{"compound": "Y₈BiSc₇O₂₄", "space_group": "P1̄", "method": "ML-r2SCAN", "shear modulus μ [GPa]": 79}
{"compound": "Ag3GaAl2S6", "space_group": "I-4", "system": "S vacancy", "method": "ML-DD-RSH-CAM", "remark": "further charges may be stable", "ε(0/-1) − Ev [eV]": 2.88}
{"compound": "Cs2ZnCdSb2", "space_group": "I-4", "method": "ML-r2SCAN+rVV10", "bulk modulus B0 [GPa]": 22.7}
{"compound": "RaCd2As2", "space_group": "I41/acd", "system": "temperature: 300", "method": "ML-r2SCAN+rVV10", "Tr(κL)/3 of the isotopically pure material at 300 K (BTE, r2SCAN functional) [W/mK]": 1.28}